a-ZrO2 with a largely disordered PbTi overlayer by ML-r²SCAN (remark: a learned potential made the glass) -> unrelaxed interfacial separation energy per unit area 1.92 J m-2
crystalline IrRu on amorphous ZrO2 with 7 O/nm² between them by ML-r²SCAN (remark: a learned potential made the glass) -> unrelaxed interfacial separation energy per unit area 1.65 J m-2